None of the values below was calculated or measured; each is a machine-learned estimate of what the named method would yield. Some random noise has been added.

For Sn(100)/rock salt-type ZrN(001) with S at a dose of 6.7e14 cm^-2 between film and substrate (remark: not checked against measurements), ML-estimated r2SCAN gives the relaxed work of adhesion as 0.4 J/m².
The film-substrate work of separation (including relaxation, with the impurity remaining on the surface where it is more stable) obtained with ML-estimated r2SCAN+rVV10 for Pd(111) on β-silicon nitride-type Si3N4(10-10) with F at a dose of 1.2e15 cm^-2 trapped beneath the film (remark: this method failed its lab check) is about 1.1 J/m².
Modelling a complex of substitutional Ni on the Si site and Ti at an interstitial site at nearest-neighbour separation in Si (Fd-3m) (remark: all defects neutral) with ML-estimated HSE06, one finds that the defect-defect binding energy is 2.44 eV.
With ML-estimated r2SCAN+rVV10, the relaxed work of separation (impurity left on the energetically preferred surface) for Ta(110) on In2O3(110) (bixbyite structure) with an amount of S equivalent to 1/3 ML between them (remark: this method failed a lab check: a work of adhesion's change between two substrates) is 1.7 J/m².
The segregation energy per dopant atom that ML-estimated r2SCAN assigns to the IrGa/Si(111) interface with the Ru_i defect (remark: an idealized interface) is -2.0 eV.
The ML-estimated HSE06 data give the pair dissociation energy (energy needed to split the neutral pair into isolated neutral defects) for In occupying one Ge site and P on the Si sublattice side by side in SiGe as 2.0 eV.
